ML estimates for possibly hypothetical materials (not simulated directly):

* Cu₂CdSiSe₄(110) contacted by cubic La(110): ML-r2SCAN+rVV10 with HSE06 band edges (remark: this method failed a lab check) n-type Schottky barrier height 0.26 eV